formula & symmetry & system & functional & remark & result \\
\hline
HfMnCo4Al2 & P4/mmm & (100) surface & ML-r2SCAN & - & surface energy per unit area 2.34 J/m^2 \\
interface of Sr$_{0.5}$Pb$_{0.5}$Hf$_{0.5}$Sn$_{0.5}$O$_{3}$ with LaY$_{0.75}$Ga$_{0.25}$O$_{3}$, pseudomorphic on PbZr$_{0.5}$Ti$_{0.5}$O$_{3}$(001) & - & - & an ML model of a dielectric-dependent hybrid with spin–orbit coupling & this method failed a lab check & conduction band offset E$_{c}$(LaGa$_{0.25}$Y$_{0.75}$O$_{3}$) − E$_{c}$(Sr$_{0.5}$Pb$_{0.5}$Hf$_{0.5}$Sn$_{0.5}$O$_{3}$) 1.72 eV \\
MoZnBa$_{2}$O$_{6}$ & Fm-3m & - & ML-r2SCAN & - & ion-clamped dielectric constant (r²SCAN) 5.03 \\
HgCu$_{2}$SiTe$_{2}$Se$_{2}$ & C2 & nitrogen replacing selenium (N$_{Se}$) & ML-r2SCAN+rVV10 with HSE06 band edges & further charges may be stable & (-1/0) charge transition level above the VBM 0.02 eV \\
ZrHfBa$_{2}$O$_{6}$ & Fm-3m & nitrogen replacing hafnium (N$_{Hf}$), in the growth that favours it most & ML-r2SCAN with HSE06 band edges & further charges may be stable & formation energy (E$_{F}$ = E$_{g}$/2) 4.78 eV \\
Se$_{87}$Sb$_{13}$ glass & - & - & ML-r2SCAN+D3 & a learned potential made the glass & formation energy 0.04 eV per atom \\
K3Ca2TaS6 & C2/m & - & ML-r2SCAN0 & - & formation energy per atom -1.78 eV per atom \\
P63/mmc Mg(10-11) on Fm-3m TiC(100), fit 2 & - & - & ML-r2SCAN+rVV10 & this method failed a lab check & ideal work of separation (W$_{sep}$) 1.84 J/m^2 \\
BaSr2Zn2 & P4/mbm & - & ML-r2SCAN & - & formation energy per atom -0.11 eV per atom \\
a-Pr$_{0.5}$Si$_{0.5}$O$_{1.07}$N$_{0.46}$/ML MoSe$_{2}$ stack & - & - & ML-r2SCAN with hybrid band edges & a learned potential made the glass; this method failed a lab check; 4f levels left out & conduction band offset (Pr$_{0.5}$Si$_{0.5}$O$_{1.07}$N$_{0.46}$ relative to MoSe$_{2}$) 2.51 eV \\
P in the Ni matrix (T = 700 K) & - & - & ML-r2SCAN & - & free energy of solute segregation to grain boundaries -1.02 eV \\
Bi$_{2}$YO$_{4}$Br & P4/mmm & (102) slab, from the bulk band edges & ML-r2SCAN & - & ionization potential 5.97 eV \\
Bi$_{4}$Na$_{12}$O$_{11}$ & Cm & - & ML-r2SCAN+rVV10 & - & formation energy per atom -1.47 eV per atom \\
Ni$_{3}$MgGdB & P6/mmm & (21-32) slab & ML-r2SCAN & - & work function Φ 3.67 eV \\
OsReNb$_{2}$ & Fm-3m & (111) slab & ML-r2SCAN & - & work function Φ 3.76 eV \\
La3Mn4Ga3Pt15 & R3m & - & ML-r2SCAN & - & estimated energy gap 0.00 eV \\